Estimates, from a fitted model

Columns: ML-estimated bulk modulus B [gigapascals]; ML-estimated energy of formation [eV per atom]
TbSeI 24, -1.92
Hf₃Ir₈Pb 260, -0.73
Au₀.₀₄Pd₀.₉₆Te₂ 64, -0.30
Bi(AlO₂)₃ 100, -2.82
molybdenum monosulfide 130, -0.69
MgWS₄ 39, -0.86
Ba₃Ti₄Ga₆O₂₀ 110, -2.84
ferrous hydride 120, 0.00
Ge₀.₃₃Sn₀.₆₇Te [#225] 39, -0.27
Ba₃La₂Br₂O₅ 55, -3.25
VBiO [#14] 77, -1.26
FeB₀.₄₆O₀.₅₄ 190, -0.93
LaCo₀.₀₅Ga₀.₉₅O₃ 180, -3.04
DyNiO3 190, -2.53
KAgC2O2 30, -0.82
Pr₂NBr₃ 40, -2.15